Estimates from a network trained on simulations for real and hypothetical materials (not calculations):

crystal, symmetry, case, theory, remark, result
AgNiIn10Te16, P-4m2, (001) surface, ML-r2SCAN, -, surface energy per unit area 0.20 J m-2
orthorhombic YAgSe2, Pmm2, -, ML-r2SCAN, -, high-frequency dielectric constant ε∞ (r2SCAN) 7.71
LaSc0.75In0.25O3/Sr0.5Pb0.5ZrO3 heterostructure grown on LaScO3(001), -, -, an ML model of a dielectric-dependent hybrid with spin–orbit coupling, this method failed a lab check, ΔEc (Sr0.5Pb0.5ZrO3 relative to LaSc0.75In0.25O3) -1.42 eV
orthorhombic Hg3Cd6Tl4CaTe12(110) surface, Pna2_1, -, ML-r2SCAN+rVV10, -, surface energy per unit area 0.33 J m-2
Lu3Si5/AlN(0001) interface, -, -, ML-r2SCAN with HSE06 band edges, this method failed a lab check, barrier height ΦBn 2.66 eV
NbSi2 on α-Ga2O3(11-20), -, -, ML-r2SCAN, -, interfacial energy per unit area (γ_int) -0.51 J m-2
amorphous Al0.53Si0.33La0.14O1.4N0.17, -, -, ML-r2SCAN+rVV10, a learned potential made the glass, ΔE_form -2.99 eV atom⁻¹
C2H6CoO6, P21/c, -, ML-r2SCAN+U, -, effective mass (holes) 19.3 m_0
hexagonal Ga3Ca5(10-12) surface, P6_3/mcm, -, ML-r2SCAN, -, work function 3.00 eV
CuMgCoO3, P21/m, "interstitial O, in the growth that favours it most", ML-r2SCAN with HSE06 band edges, further charges may be stable, formation energy with the Fermi level at midgap 1.45 eV
"CrPt on top of a-Al2O3, with 4.5 interfacial O atoms per nm²", -, -, ML-r2SCAN, a learned potential made the glass; this method failed a lab check, eWF 5.33 eV
rhombohedral MoInBa2O6, R-3m, -, "ML-r2SCAN+U, with HSE06's ε∞", -, static dielectric constant κ 33.2
"F-43m BN(110) deposited on P-3m1 BaMg2P2(0001), lattice match 3", -, -, ML-r2SCAN+rVV10, this method failed a lab check, work of separation 0.63 J m-2
hexagonal Rh2In3ZnAl2, P6_3/mmc, -, ML-r2SCAN, -, heat of formation -0.45 eV atom⁻¹
TiFe2Ga/CdTe(001) interface, -, -, ML-r2SCAN, -, interfacial energy per unit area (γ_int) 0.71 J m-2
hexagonal Mg2Sn3PdY3, P-62m, -, ML-r2SCAN, -, modulus of elasticity in shear 42.6 GPa